According to ML-r²SCAN, CdTiZnPt (space group F-43m) has an interband ε2 (0.75 eV) of 13.0.
At the ML-r²SCAN level, Mn3CuN (space group Pm-3m) shows an absorption of a small sphere in water (700 to 1350 nm) of 5.80 μm²/μm³.
At the ML-r²SCAN level, Si2SnIr15Rh3 (space group R-3m, #166) shows a formation energy with spin-orbit coupling of -0.14 eV/atom.
At the ML-r2SCAN+rVV10 level, SnAg2CaO2S2 (space group C2, #5) shows a widest phonon gap of 64 cm-1.
According to ML-r²SCAN, LaAgAl (space group Pnma) has a permittivity at 633 nm (ε2) of 20.3.
At the ML-r²SCAN level, Ga2Sn2Mg5 (space group Cmce, #64) shows a cohesive energy with spin-orbit coupling of 2.35 eV/atom.
According to ML-r²SCAN, Ir2Ag4NiCo2Ca9 (space group F-43m, #216) has an interband ε2 (0.5 eV) of 65.
According to ML-r²SCAN, Pt5Mn2Si3 (space group Ibam, #72) has a reflectance (650 nm) of 52.4 %.
At the ML-r2SCAN+rVV10 level, Cmce BaSiN2(010) on I4/mmm Sr2TiO4(001) shows an interface dipole of -0.64 eV.
According to ML-r²SCAN, a neutral O vacancy in LaCu3B2Ta2O12 (space group Pn-3) has a change of the net moment by a vacancy of -0.060 μB.
At the ML-r²SCAN level, Mg2B (space group P-3m1, #164) shows an interband ε2 (3 eV) of 3.74.
According to ML-r²SCAN, PtNiSr (space group P-6m2, #187) has an interband ε2 (0.75 eV) of 21.9.
According to ML-r²SCAN, Co3Zn4Al3Sr8 (space group I-4m2, #119) has a lead of parallel spins over the best other order of -17 meV per magnetic atom.
At the ML-r2SCAN+rVV10 shifted to the HSE06 gap level, C2H5N3NaMg4PS (space group P-1) shows a refractive index at 589 nm of 1.93.
At the ML-r2SCAN+U level, PtNbSr2O6 (space group P21/c, #14) (for T = 300 K) shows a lattice thermal conductivity of 3.26 W/(m K).
At the ML-r²SCAN level, AuCuHf4 (space group C2/c, #15) shows a rms Fermi velocity of 2.57 ×10⁵ m/s.
According to ML-r²SCAN, Au10Ag5Ga3Mg18 (space group P4/mbm, #127) has an elastic constant (C33) of 110 GPa.
According to ML-r²SCAN, NbNpRbO6 (space group Immm, #71) has a Debye temperature of 386 K.
According to ML-r²SCAN, AuPt2Sc (space group P4/mmm, #123) has an elastic constant (C33) of 279 GPa.
According to ML-r²SCAN, ordered VRuSb0.5As0.5 (space group Pm, #6) has a bulk over shear modulus of 2.79.
According to ML-r²SCAN, SnPdIr2 (space group Fm-3m, #225) has an interband ε2 (1.5 eV) of 25.6.
At the ML-r2SCAN+rVV10 level, Sr2Ge2Sb3P (space group C2) shows a cohesive energy of 3.52 eV/atom.
According to ML-r²SCAN, Pt2Ni3 (space group I4/mmm, #139) has a reflectance (650 nm) of 73.3 %.
According to ML-r²SCAN, KFe3B4PdRh3 (space group R-3m, #166) has a colour CIELAB (L*) of 75.8.